# Machine-learning estimates

Compound; Symmetry; Theory; Optical dielectric constant
rhombohedral Ba3Mg3Sc2Bi3B3O18; R-3; ML-HSE06; 3.97